# Learned estimates of DFT results for real and hypothetical materials (not simulated directly)

ML-DFT-r2SCAN run on CaYSbTe [P4/mmm, No. 123] finished: heat of formation = -1.6 eV per atom
ML-DFT-r2SCAN run on NdTiGe [P4/nmm, No. 129] finished: heat of formation = -0.7 eV per atom